ML-r²SCAN gives YAl2Zn3 in P4/mmm an E_f of -0.31 eV atom⁻¹.

ML-GGA-PBEsol predicts that Th6PtC4 in P-42_1m has an E_f of -0.44 eV atom⁻¹.